The numbers that follow are not calculations or measurements: all are machine-learned estimates of what the specified method would give. Some random noise has been added.

The short answer is that the ML-predicted DFT (r2SCAN) dopant segregation energy (best interface site relative to the semiconductor interior, negative if the interface is preferred) for H at an interstitial site at the plane of contact between CaGe (CrB type) and Si (001) (remark: an idealized interface) is -1.6 eV.
For Bi on the Si sublattice at the junction of a-Al0.6Ti0.4O1.7 and Si (001) (remark: an idealized interface; a learned potential made the glass), the best-site segregation energy expected from ML-predicted DFT (r2SCAN) is about -0.6 eV.
Property: binding energy for neutral pair from neutral constituents (energy cost of separating the pair); system: the (Li_i + Ca_Ti) complex in anatase titanium dioxide; ML-predicted hybrid DFT (HSE06) value: 3.48 eV.
For H in an interstitial position neighboring a Cd dopant on an In site (H_i–Cd_In) in InP, ML-predicted hybrid DFT (HSE06) gives the Eb for neutral defects (> 0 is attractive) as 2.0 eV.
For the binding energy (positive if they attract) (between neutral defects) for Ta substituting for Si complexed with Ta in an interstitial position in zincblende Si0.5Ge0.5 (F-43m, ordered alloy), the ML-predicted hybrid DFT (HSE06) value is about 1.7 eV.
